The ML-estimated band-gap energy of Mn3Si1.25Ge0.75Te6 at room temperature is 1.0 eV.
<!-- Hg2Ga2Se3Te2 ML-estimated bandgap: 1.58 electron volts -->